BaAs2O6 [P-31m], neutral O vacancy, O-rich by ML-DFT-r2SCAN → defect formation energy 4.03 eV
Cr3Si-type Ta3Pt, V_Ta^{0}, under tantalum-rich conditions by ML-DFT-r2SCAN → defect formation energy 2.53 eV
YHfN2 [#166], V_N^{0}, under nitrogen-rich conditions by ML-DFT-r2SCAN → defect formation energy 4.43 eV
Ba3Nd6Mn7Ga2S23 [#19], V_Ba^{0}, under barium-rich conditions by ML-DFT-r2SCAN → defect formation energy 6.15 eV
BaLa4Te3Br4O11 [#72], V_La^{0}, under lanthanum-rich conditions by ML-DFT-r2SCAN → defect formation energy 12.33 eV
GdLuO2(O2) [Cm], neutral Lu vacancy, Lu-rich by ML-DFT-r2SCAN → defect formation energy 13.87 eV
Sr15Ba6Sb4As2Se12 [#12], V_Se^{0}, under selenium-rich conditions by ML-r²SCAN+rVV10 → defect formation energy 5.14 eV
Sr2SeS [#122], V_S^{0}, under sulfur-rich conditions by ML-DFT-r2SCAN → defect formation energy 5.19 eV
RbZr2(PO4)3 [R-3c], neutral O vacancy, O-rich by ML-DFT-r2SCAN → defect formation energy 5.17 eV
Ta5Pd3 [I4/mcm], neutral Ta vacancy, Ta-rich by ML-DFT-r2SCAN → defect formation energy 2.36 eV
CaAsO2I [#11], V_O^{0}, under oxygen-rich conditions by ML-DFT-r2SCAN → defect formation energy 3.59 eV
Cs2K3TlF6 [C2/m], neutral Tl vacancy, Tl-rich by ML-DFT-r2SCAN → defect formation energy 2.80 eV
FeCo5In2N2 [#139], V_N^{0}, under nitrogen-rich conditions by ML-DFT-r2SCAN → defect formation energy 0.49 eV
Sr2SmScO6 [#14], V_O^{0}, under oxygen-rich conditions by ML-DFT-r2SCAN → defect formation energy 0.37 eV
V12Si3As [#47], v_Si^{0}, under silicon-rich conditions by ML-DFT-r2SCAN → defect formation energy 4.43 eV
SrCa2BaAu [#123], V_Sr^{0}, under strontium-rich conditions by ML-DFT-r2SCAN → defect formation energy 1.00 eV